Estimated by a model fitted to DFT

Q: What does surrogate r2SCAN give for the 0 state of Ca(C) diffusing via V(C) in SiC (space group P63mc) (4H)?
A: The migration energy is 4.86 eV.